# Learned estimates of DFT results (not calculations)

[ML-DFT-r2SCAN] Be₂SiO₄ (P4̄2m, tetragonal), (001) surface plane: E_vac − E_VBM = 7.24 eV
[ML-DFT-r2SCAN] PbPdNpO6 (P-31c), (0001) surface: E_vac − E_VBM = 5.38 eV
[ML-r2SCAN+rVV10] CuCdAlTe₃ (C222₁, orthorhombic), (110) surface plane: E_vac − E_VBM = 5.15 eV
[ML-r2SCAN+rVV10] Na₂PbP₂O₇ (P1̄, triclinic), (113) surface plane: E_vac − E_VBM = 6.45 eV
[ML-DFT-r2SCAN] Ca₂CdTeO₆ (P2₁/c, monoclinic), (010) surface plane: E_vac − E_VBM = 6.42 eV
[ML-r2SCAN+rVV10] IrSbSe (P213), (110) surface: E_vac − E_VBM = 5.02 eV
[ML-DFT-r2SCAN] Be₂Ge₅N₈ (C2/m, monoclinic), (100) surface plane: E_vac − E_VBM = 5.82 eV
[ML-r2SCAN+rVV10] Li₂Cd₂ThTe₅ (C2/m, monoclinic), (101̄) surface plane: E_vac − E_VBM = 5.33 eV
[ML-r2SCAN+D4] Ca4SbRh2IO7 (P212121), (201) surface: E_vac − E_VBM = 3.71 eV
[ML-r2SCAN+rVV10] alpha-CdIn₂Se₄, (100) surface plane: E_vac − E_VBM = 6.14 eV
[ML-DFT-r2SCAN] Li₅HfAs₃ (C2/c, monoclinic), (100) surface plane: E_vac − E_VBM = 3.93 eV
[ML-r2SCAN+U] Ba₂Ga₂Si₂O₉ (Pbcn, orthorhombic), (010) surface plane: E_vac − E_VBM = 5.03 eV
[ML-r2SCAN+rVV10] CuMg₂InTe₄ (I4̄2m, tetragonal), (102) surface plane: E_vac − E_VBM = 5.23 eV
[ML-DFT-r2SCAN] Sr₃Ge₂Se₆ (R3̄c, rhombohedral), (101̄1) surface plane: E_vac − E_VBM = 4.95 eV
[ML-r2SCAN+rVV10] NdRhSe3 (Pnma), (121) surface (remark: 4f levels left out): E_vac − E_VBM = 5.14 eV
[ML-r2SCAN+U+rVV10] Sr₃CuNb₂O₉ (C2/m, monoclinic), (101̄) surface plane: E_vac − E_VBM = 5.71 eV
[ML-DFT-r2SCAN] Q-phase NaNbO₃, (101) surface plane: E_vac − E_VBM = 6.18 eV
[ML-r2SCAN+rVV10] As₂SeS₂ (C2/m, monoclinic), (101) surface plane: E_vac − E_VBM = 5.58 eV
[ML-DFT-r2SCAN] TbAlO₄F (P2₁/c, monoclinic), (102̄) surface plane (remark: 4f levels left out): E_vac − E_VBM = 6.32 eV
[ML-r2SCAN+rVV10] BeAl₂Te₄ (I4̄, tetragonal), (100) surface plane: E_vac − E_VBM = 5.48 eV
[ML-DFT-r2SCAN] Be₂NiUO₆ (P2₁/c, monoclinic), (001) surface plane: E_vac − E_VBM = 6.17 eV
[ML-r2SCAN+D4] C₇H₈N₂ (I4̄, tetragonal), (112) surface plane: E_vac − E_VBM = 5.49 eV
[ML-r2SCAN+rVV10] ordered Mg₀.₇₅Cd₀.₂₅Te (I4̄2m, tetragonal), (102) surface plane: E_vac − E_VBM = 5.97 eV
[ML-DFT-r2SCAN] ordered Al₂Te₁.₅S₁.₅ (I4/mcm, tetragonal), (112) surface plane: E_vac − E_VBM = 5.77 eV
[ML-r2SCAN+U] NaGaW₂O₈ (P2/c, monoclinic), (010) surface plane: E_vac − E_VBM = 7.52 eV
[ML-DFT-r2SCAN] LaSc₃Se₆ (C2/m, monoclinic), (010) surface plane: E_vac − E_VBM = 5.77 eV
[ML-DFT-r2SCAN] LaTa₃O₉ (P2₁/m, monoclinic), (100) surface plane: E_vac − E_VBM = 6.95 eV
[ML-r2SCAN+rVV10] BaPbF₆ (R3̄m, rhombohedral), (112̄0) surface plane: E_vac − E_VBM = 9.65 eV
[ML-DFT-r2SCAN] RhSF (C2/m), (101) surface: E_vac − E_VBM = 6.11 eV
[ML-DFT-r2SCAN] NiGaBO₄ (P4₁22, tetragonal), (110) surface plane: E_vac − E_VBM = 5.72 eV
[ML-r2SCAN+D4] Na₆ZnCl₈ (Fm3̄m, cubic), (110) surface plane: E_vac − E_VBM = 6.64 eV
[ML-DFT-r2SCAN] CoPTe (P213), (221) surface: E_vac − E_VBM = 5.01 eV